A fitted model's guesses for real and hypothetical materials (not calculations)

A Co atom occupying an Al lattice site in beta-silver aluminum oxide was studied in ML-HSE06 (remark: further charges may be stable), where its transition level above valence band (0/-1) equals 1.5 eV.
A Mg atom occupying a Pr lattice site in Y3PrS6 in Cmc21 was studied in ML-HSE06 (remark: further charges may be stable; 4f levels left out), where its transition level above valence band (0/-1) equals 0.4 eV.
Within ML-r2SCAN+rVV10 with HSE06 band edges, O on F's site in VOF3 in P21/c (remark: further charges may be stable) is found to have a transition level above valence band (0/-1) of 3.2 eV.
Within ML-r2SCAN+rVV10 with HSE06 band edges, a Li atom occupying a Cd lattice site in ordered CdTe0.75Se0.25 in P-43m (remark: further charges may be stable) is found to have a transition level above valence band (0/-1) of 0.1 eV.
Within ML-r2SCAN+rVV10 with HSE06 band edges, an Ag vacancy in Na5CaAl2Ag2As5 in P-1 (remark: further charges may be stable) is found to have a transition level above valence band (0/-1) of 0.0 eV.
N on O's site in ErRu3O9 in R-3m was studied in ML-HSE06 (remark: further charges may be stable; 4f levels left out), where its transition level above valence band (0/-1) equals 1.2 eV.
Within ML-HSE06, Si on V's site in Zn2VN3 in Cmc21 (remark: further charges may be stable) is found to have a transition level above valence band (0/-1) of 0.3 eV.
A N vacancy in Ba2BN2F in Pnma was studied in ML-DD-RSH-CAM (remark: further charges may be stable), where its transition level above valence band (0/-1) equals 4.4 eV.
Within ML-r2SCAN+rVV10 with HSE06 band edges, Si vacancy in GaSiTe in R-3m (remark: further charges may be stable) is found to have a transition level above valence band (0/-1) of 0.1 eV.
An Au vacancy in AuGaS2 in Cc was studied in ML-HSE06 (remark: further charges may be stable), where its transition level above valence band (0/-1) equals 0.1 eV.
Within ML-HSE06, Sc on Mg's site in Mg2ZnSeS2 in Cmc21 (remark: further charges may be stable) is found to have a transition level above valence band (0/-1) of 3.8 eV.
Within ML-r2SCAN with HSE06 band edges, C on O's site in Mn2WO4 in P-1 (remark: further charges may be stable) is found to have a transition level above valence band (0/-1) of 0.6 eV.
Within ML-HSE06, interstitial P in Mg21Al7FeSi6P25 in Pnma (remark: further charges may be stable) is found to have a transition level above valence band (0/-1) of 0.8 eV.
Within ML-HSE06, a C atom occupying a P lattice site in ordered AlAs0.5P0.5 in P-4m2 (remark: further charges may be stable) is found to have a transition level above valence band (0/-1) of 0.0 eV.
Within ML-HSE06, a Te vacancy in TeS in P1 (remark: further charges may be stable) is found to have a transition level above valence band (0/-1) of 0.5 eV.
Within ML-DD-RSH-CAM, a Se vacancy in RuAsSe in P21/c (remark: further charges may be stable) is found to have a transition level above valence band (0/-1) of 0.6 eV.
Within ML-r2SCAN with HSE06 band edges, Al on Ge's site in Y2Ge2O7 in P21/c (remark: further charges may be stable) is found to have a transition level above valence band (0/-1) of 1.4 eV.
Sc vacancy in InScN2 in I-42d was studied in ML-HSE06 (remark: further charges may be stable), where its transition level above valence band (0/-1) equals 1.8 eV.
A Zn vacancy in SrZn15S16 in Pmn21 was studied in ML-r2SCAN with HSE06 band edges (remark: further charges may be stable), where its transition level above valence band (0/-1) equals 0.9 eV.
Within ML-r2SCAN with HSE06 band edges, an Y atom occupying a Hf lattice site in ordered Hf0.5Zr0.5O2 in P-1 (remark: further charges may be stable) is found to have a transition level above valence band (0/-1) of 0.7 eV.
Ir on O's site in K2CO3 in C2/c was studied in ML-r2SCAN with HSE06 band edges (remark: further charges may be stable), where its transition level above valence band (0/-1) equals 3.8 eV.
Within ML-DD-RSH-CAM, a Zr atom occupying a Sc lattice site in yttrium orthoscandate (YScO3) in P63cm (remark: further charges may be stable) is found to have a transition level above valence band (0/-1) of 5.8 eV.
Nb on Cu's site in Cu3NbO4 in Pa-3 was studied in ML-DD-RSH-CAM (remark: further charges may be stable), where its transition level above valence band (0/-1) equals 2.4 eV.
Within ML-r2SCAN with HSE06 band edges, a F atom occupying an O lattice site in YBS3O12 in C2/c (remark: further charges may be stable) is found to have a transition level above valence band (0/-1) of 3.6 eV.
Within ML-HSE06, a Cu atom occupying a Ga lattice site in InGa2Sb3 in Cc (remark: further charges may be stable) is found to have a transition level above valence band (0/-1) of 0.0 eV.
Within ML-r2SCAN with HSE06 band edges, a Mg atom occupying a Sc lattice site in Sm3ScO6 in Ia-3 (remark: further charges may be stable; 4f levels left out) is found to have a transition level above valence band (0/-1) of 0.9 eV.
A Li atom occupying a Cd lattice site in Bi2CdGeTe2Se2 in C2 was studied in ML-HSE06 (remark: further charges may be stable), where its transition level above valence band (0/-1) equals 0.0 eV.
Within ML-HSE06, F on O's site in Mg2P2O7 in C2/m (remark: further charges may be stable) is found to have a transition level above valence band (0/-1) of 4.7 eV.
Within ML-HSE06, a C atom occupying an O lattice site in calcium tin oxide (CaSnO3) in Pnma (remark: further charges may be stable) is found to have a transition level above valence band (0/-1) of 3.4 eV.
Within ML-r2SCAN+rVV10 with HSE06 band edges, an As atom occupying a Se lattice site in KAuSe in Cmcm (remark: further charges may be stable) is found to have a transition level above valence band (0/-1) of 1.4 eV.
C on O's site in Au2O(SO3)2 in Pba2 was studied in ML-DD-RSH-CAM (remark: further charges may be stable), where its transition level above valence band (0/-1) equals 2.8 eV.
A C atom occupying a P lattice site in boron monophosphide (BP) in F-43m was studied in ML-DD-RSH-CAM (remark: further charges may be stable), where its transition level above valence band (0/-1) equals 0.1 eV.